Machine-learning estimates (not calculations).

We ran ML-HSE06 with spin–orbit coupling on the AlSb$_{0.375}$P$_{0.625}$/Al$_{0.0625}$Ga$_{0.9375}$As$_{0.875}$Sb$_{0.125}$ heterojunction on a (001) GaAs substrate (remark: this method failed a lab check) and found that its CBM of Al$_{0.0625}$Ga$_{0.9375}$As$_{0.875}$Sb$_{0.125}$ relative to AlP$_{0.625}$Sb$_{0.375}$ is 0.08 eV.